Surrogate-model predictions

## Ta$_{5}$Ge$_{3}$(110) (I4/mcm) on AlInAs$_{2}$(112) (P$\bar{4}$m2) [zincblende (110)]
ML-predicted r2SCAN+rVV10 results
remark: this method failed a lab check: work of separation
interface separation energy: 2.22 J/m²

## P42/mnm Bi2MgO6(110) on Pm-3m Ca3BiN(110)
ML-predicted r2SCAN+rVV10 results
interface separation energy: 3.1 J/m²

## KInTe$_{2}$(100) (I4/mcm) on Ge$_{2}$Sb$_{2}$Te$_{5}$(0001) (P$\bar{3}$m1)
ML-predicted r2SCAN+rVV10 results
interface separation energy: 0.24 J/m²

## P-6m2 WC(10-10) on C2/c CaAl4O7(100)
ML-predicted r2SCAN+rVV10 results
remark: this method failed a lab check: work of separation
interface separation energy: 0.98 J/m²

## Cu$_{3}$Al(001) (Pmmn) on LiPb(11$\bar{2}$0) (R$\bar{3}$m)
ML-predicted r2SCAN+rVV10 results
interface separation energy: 1.72 J/m²

## P-3m1 HfTe2(0001) on P4/nmm NdOCl(001)
ML-predicted r2SCAN+rVV10 results
remark: this method failed a lab check: work of separation
interface separation energy: 0.22 J/m²

## In(001) (I4/mmm) on Hf$_{2}$Te(001) (C2/m)
ML-predicted r2SCAN+rVV10 results
interface separation energy: 1.05 J/m²

## NiGe(111) covered by NiAl(110)
ML-predicted r2SCAN+rVV10 results
remark: this method has passed no lab check, and failed one on pairs that react
work of interfacial separation per unit area: 2.62 J/m²

## R-3m As(0001) on I4/mmm MoSi2(001)
ML-predicted r2SCAN+rVV10 results
interface separation energy: 0.97 J/m²

## SrTl(110) (Pm$\bar{3}$m) on SrHg(110) (Pm$\bar{3}$m)
ML-predicted r2SCAN+rVV10 results
interface separation energy: 1.4 J/m²

## Pm-3m TlBr(100) on I-42m Zr3GeO8(001)
ML-predicted r2SCAN+rVV10 results
interface separation energy: 0.23 J/m²

## Fm-3m HfC(100) on Pm-3m FeNi3(100)
ML-predicted r2SCAN+rVV10 results
interface separation energy: 3.1 J/m²

## Ba$_{2}$MgWO$_{6}$(111) (Fm$\bar{3}$m) on YTaO$_{4}$(001) (P2/c)
ML-predicted r2SCAN+rVV10 results
interface separation energy: 1.28 J/m²

## TmMg(100) (Pm$\bar{3}$m) on Na$_{2}$HgO$_{2}$(001) (I4/mmm)
ML-predicted r2SCAN+rVV10 results
remark: this method failed a lab check: work of separation
interface separation energy: 1.96 J/m²

## Bi(01$\bar{1}$2) (R$\bar{3}$m) on Cu$_{3}$PSe$_{4}$(010) (Pmn2$_{1}$)
ML-predicted r2SCAN+rVV10 results
remark: this method failed a lab check: work of separation
interface separation energy: 0.35 J/m²

## Sc$_{3}$InN(111) (Pm$\bar{3}$m) on Ta$_{2}$C(01$\bar{1}$1) (P$\bar{3}$m1)
ML-predicted r2SCAN+rVV10 results
interface separation energy: 3.61 J/m²

## ScNi$_{2}$(111) (Fd$\bar{3}$m) on AgBr(100) (Fm$\bar{3}$m)
ML-predicted r2SCAN+rVV10 results
remark: this method failed a lab check: work of separation
interface separation energy: 2.14 J/m²

## C2/m Ni3Sn4(20-1) on P-421c Pd4Se(001)
ML-predicted r2SCAN+rVV10 results
interface separation energy: 3.27 J/m²

## Ia-3 Dy2O3(110) on Ia-3 Ho2O3(110)
ML-predicted r2SCAN+rVV10 results
interface separation energy: 2.81 J/m²

## Pnma HfSi(001) on I-42d ZnSiAs2(110)
ML-predicted r2SCAN+rVV10 results
remark: this method failed a lab check: work of separation
interface separation energy: 1.44 J/m²

## Ga(111) (Cmce) on Cu$_{3}$Al(001) (Pmmn)
ML-predicted r2SCAN+rVV10 results
interface separation energy: 2.2 J/m²

## LaPO$_{4}$(010) covered by Ce(001)
ML-predicted r2SCAN+rVV10 results
remark: this method failed a lab check: a work of adhesion's change between two substrates
work of interfacial separation per unit area: 0.88 J/m²

## In(101) (I4/mmm) on InAs(110) (F$\bar{4}$3m)
ML-predicted r2SCAN+rVV10 results
remark: this method failed a lab check: work of separation
interface separation energy: 0.71 J/m²

## Lu(0001) (P6$_{3}$/mmc) on VB(010) (Cmcm)
ML-predicted r2SCAN+rVV10 results
interface separation energy: 3.94 J/m²

## ScSb(100) (Fm$\bar{3}$m) on AcOBr(001) (P4/nmm)
ML-predicted r2SCAN+rVV10 results
remark: this method failed a lab check: work of separation
interface separation energy: 0.62 J/m²

## LiPb(10$\bar{1}$1) (R$\bar{3}$m) on CdAs$_{2}$O$_{6}$(10$\bar{1}$0) (P$\bar{3}$1m)
ML-predicted r2SCAN+rVV10 results
remark: this method failed a lab check: work of separation
interface separation energy: 2.24 J/m²

## HfN(100) (Fm$\bar{3}$m) on Ta$_{4}$AlC$_{3}$(0001) (P6$_{3}$/mmc)
ML-predicted r2SCAN+rVV10 results
interface separation energy: 2.82 J/m²

## WC(10$\bar{1}$0) (P$\bar{6}$m2) on BaZnOS(110) (Cmcm)
ML-predicted r2SCAN+rVV10 results
remark: this method failed a lab check: work of separation
interface separation energy: 1.54 J/m²

## TaB$_{2}$(0001) (P6/mmm) on ThNi$_{2}$(0001) (P6/mmm)
ML-predicted r2SCAN+rVV10 results
interface separation energy: 5.21 J/m²

## Hf$_{3}$Ge(100) (P4$_{2}$/n) on ZrB$_{12}$(100) (Fm$\bar{3}$m)
ML-predicted r2SCAN+rVV10 results
interface separation energy: 5.31 J/m²

## TaS$_{2}$(0001) (P6$_{3}$/mmc) on CuCrO$_{2}$(11$\bar{2}$0) (R$\bar{3}$m)
ML-predicted r2SCAN+rVV10 results
remark: this method failed a lab check: work of separation
interface separation energy: 0.86 J/m²

## PbF$_{2}$(111) (Fm$\bar{3}$m) on CuGaO$_{2}$(01$\bar{1}$2) (R$\bar{3}$m)
ML-predicted r2SCAN+rVV10 results
interface separation energy: 0.81 J/m²